Machine-learning estimates for materials that may not exist

| Crystal | Space group | Functional | Interband ε2 (5 eV) |
|---|---|---|---|
| La₂Ge₂Te | R3̄m, rhombohedral | ML-r2SCAN+rVV10 | 9.0 |
| Sc2Cu6Al | P-3m1 | ML-DFT-r2SCAN | 7.35 |